Approximate values from a learned model (not calculations)

Calculations on ThNbAl3Zn2 (space group Cm) with ML-PBEsol with spin–orbit coupling yield a phonon-limited resistivity at 300 K of 39.8 μΩ cm.

Calculations on Pd6BiSb (space group Pmma) with ML-GGA-PBEsol yield a phonon-limited resistivity at 300 K of 26.7 μΩ cm.

Calculations on In3ZrSn3O12 (space group R3) with ML-GGA-PBEsol yield a phonon-limited resistivity at 300 K of 24.6 μΩ cm.

With ML-r2SCAN meta-GGA, we obtain for Ta3Co10B3 (space group Fm-3m) a phonon-limited resistivity at 300 K of 65 μΩ cm.